Estimates, from a fitted model

For each compound: ML-estimated direct gap [eV]; ML-estimated heat of formation [eV/atom]; ML-estimated static dielectric constant
CuLaI4 = 2.74 -1.26 8
Mg3Bi0.15Sb0.85N = 1.20 -0.74 23
BiLaO3 = 3.42 -2.50 36
Sn0.9966Te0.96S0.04 (No. 225) = 0.09 -0.30 190
Ba0.307Eu0.6505Zn0.0415V1.01S2.95 = 1.06 -1.62 16
PtNCl (R-3m) = 1.98 0.01 8
Ti0.97V0.03O2 = 3.68 -3.25 64
molybdenum dinitride = 1.83 -0.25 17
Se0.18Sn0.82S = 1.25 -0.50 22
Cu7C3 = 1.46 0.42 12
Nd3Rb2C4N9 = 4.00 -0.88 12
Lu2Nb2In6O17 = 4.19 -2.54 28
CaCe2Ti4N8 = 1.37 -1.72 51
Sn4TeS3 = 0.74 -0.44 46
HTaN2 = 2.40 -0.74 35
SiAg2Se3 (No. 36) = 2.01 -0.33 10